Output of a DFT surrogate (not simulated directly).

Calculations on Ga₂Zr₂O₇ (space group Fd3̄m, cubic) with ML-r²SCAN0 yield an electronic part of the relative permittivity (ε_el) of 4.2. Calculations on a (1 0 0)-oriented surface of ScCoB (space group Pnma, orthorhombic) with ML-DFT-r2SCAN yield a work function Φ of 2.8 eV. Calculations on the K_W + W_K antisite pair in KZnFe₂WO₇ (space group Pm3̄m, cubic) (charge: 0) with ML-r²SCAN+U yield an antisite pair formation energy (nearby sites) of 4.7 eV. With ML-DFT-r2SCAN, we obtain for a (3 1 2)-oriented surface of LiMn₄N₄ (space group I4/m, tetragonal) a work function Φ of 3.8 eV. With ML-r²SCAN with HSE06 band edges, we obtain for Zr3Ga2 on 3C-SiC(110) (remark: this method failed a lab check) a Φ_Bn of 0.5 eV. Calculations on LiBe₅NOF₁₂ (space group C2, monoclinic) with ML-DFT-r2SCAN yield a bulk elastic modulus of 22 GPa. Calculations on the CdS(101̄0)/PdGa₅ interface with ML-DFT-r2SCAN yield an interface energy per unit area of 0.3 J/m². With ML-DFT-r2SCAN, we obtain for a neutral V_Cu center in CdCu₄S₄ (space group P3̄m1, trigonal) (Cu-rich) a formation energy of 0.6 eV. Calculations on MgS0.625Te0.375/In0.25Al0.75As0.875Sb0.125 on InP(001) with ML-HSE06 + SOC (remark: this method failed a lab check) yield a barrier height for electrons going from MgS₀.₆₂₅Te₀.₃₇₅ to In₀.₂₅Al₀.₇₅As₀.₈₇₅Sb₀.₁₂₅ of -0.3 eV. Calculations on Mg₂Pt₄AlBi₃ (space group P4̄m2, tetragonal) with ML-DFT-r2SCAN yield a formation energy per atom of -0.5 eV atom⁻¹. With ML-r²SCAN+rVV10, we obtain for a film of ScPt₃(111) on NdSb(100) (remark: this method failed a lab check) a separation work of 2.3 J/m². With ML-DFT-r2SCAN, we obtain for Sr₂InO₃F (space group I4mm, tetragonal) a total (electronic + ionic) dielectric constant of 23. Calculations on barium vacancy hopping in BaTiO₃ (space group Cm, monoclinic) (ion charge: 2, path: the easiest) with ML-r²SCAN on a learned potential's paths yield a diffusion barrier of 3.7 eV. With ML-DFT-HSE06, we obtain for Be₂MoO₄ (space group Fd3̄m, cubic) an electronic part of the relative permittivity (ε_el) of 4.6. Calculations on a (0 1 0)-oriented surface of Rb₂NiPd₂O₆ (space group C2/m, monoclinic) (from the bulk band edges) with ML-DFT-HSE06 yield an ionization energy of 4.8 eV. With ML-r²SCAN with HSE06 band edges, we obtain for a Li_Zn center in Mg₂Zn₄Cu₃O₉ (space group R3, rhombohedral) (remark: further charges may be stable) an E(0/-) - E_VBM of 0.8 eV. Calculations on a film of HfSi₂(010) on Mg₃Sb₂(0001), lattice match 2 with ML-r²SCAN+rVV10 with HSE06 band edges (remark: this method failed a lab check) yield a Φ_Bn of 0.0 eV. With an ML model of a dielectric-dependent hybrid + SOC, we obtain for β-Al1.5In0.25Ga0.25O3/β-AlGaO3 on β-Ga2O3(010) (remark: this method failed a lab check) a barrier height for holes going from β-Al₁.₅In₀.₂₅Ga₀.₂₅O₃ to β-AlGaO₃ of -0.2 eV. Calculations on F on Se's site in GeAsSe (space group Pnna) with ML-r²SCAN+rVV10 with HSE06 band edges (remark: further charges may be stable) yield an E(0/-) - E_VBM of 1.3 eV. Calculations on CsK2RbCd2Sn2 (space group C2/m) with ML-DFT-r2SCAN yield an effective mass of a hole (m*_h) of 1.0 mₑ. With an ML model of a dielectric-dependent hybrid + SOC, we obtain for the junction between CaSnO₃ and PbSnO₃ (substrate: NaTa₀.₂₅Sb₀.₇₅O₃(001)) (remark: this method failed a lab check) a barrier height for electrons going from CaSnO₃ to PbSnO₃ of -0.7 eV. Calculations on Li₃Sc₂USe₆ (space group C2/m, monoclinic) with ML-DFT-r2SCAN yield an electronic part of the relative permittivity (ε_el) of 9. With ML-r²SCAN+rVV10, we obtain for the single-layer BiOI/VN(100) interface an unrelaxed work of separation W_sep of 0.4 J/m². Calculations on Zr₅Se₄ (space group I4/m, tetragonal) with ML-r²SCAN, from the Fermi surface yield an average plasma frequency of 2.5 eV.